{"formula": "Zr(0001) on CaTiO3(100) (orthorhombic perovskite structure)", "xc": "ML-r2SCAN+rVV10 with HSE06 band edges", "electron Schottky barrier [eV]": 0.00}
{"formula": "ordered W₀.₅Mo₀.₅N₂", "sg": "#44", "xc": "ML-DD-r2SCANH with spin-orbit coupling", "estimated band-gap energy [eV]": 1.11}
{"formula": "TaRhZr", "sg": "#31", "xc": "ML-r2SCAN+rVV10", "G [GPa]": 55}
{"formula": "Sr₉Bi₂Sb₄O₁₈", "sg": "#2", "xc": "ML-DFT-r2SCAN", "CBM effective mass [m_e]": 0.85}